Properties predicted by machine learning for materials that may not exist (not simulated directly)

Within ML-r2SCAN meta-GGA, the Pd2Ti3(001) surface (Cmmm, orthorhombic) is found to have a work function Φ of 4.20 eV.

the Cu2CaSi2(103) surface (I4/mmm, tetragonal) was studied in ML-r2SCAN meta-GGA, where its work function Φ equals 3.94 eV.